* Zr<sub>5</sub>Sc<sub>5</sub>Pt<sub>2</sub>N<sub>8</sub> (Cm): ML-r²SCAN single-crystal elastic constant C66 121.1 GPa
* ZrIrAl (P-62m): ML-r²SCAN σ<sub>abs</sub>/V for a small spherical nanoparticle in water at λ = 400–700 nm 10.9 μm²/μm³
* GaCu2Al8 (Imm2): ML-r²SCAN imaginary part of the interband dielectric function at 2 eV 34.7
* K<sub>2</sub>SnAs<sub>2</sub> (I4/mmm), at 300 K: ML-r²SCAN+rVV10 lattice part of the thermal conductivity along c 1.66 W m-1 K-1
* Y<sub>2</sub>RhSn<sub>2</sub> (C2/m): ML-r²SCAN transverse sound velocity 2.42 km s⁻¹
* NaCrO2(AsO4) (P212121): ML-DD-r²SCANH with spin-orbit coupling difference between the lowest direct and fundamental band gaps (E<sub>dir</sub> − E<sub>g</sub>) in DD-r2SCANH 0.006 eV
* Ac<sub>2</sub>ThS<sub>5</sub> (Pnma): ML-r²SCAN electron-polaron mass m<sub>pol</sub> 1.02 m_e
* Mg<sub>3</sub>HgTeSe<sub>3</sub> (P-1): ML-GW (G₀W₀@HSE06) estimated min. direct gap 2.69 eV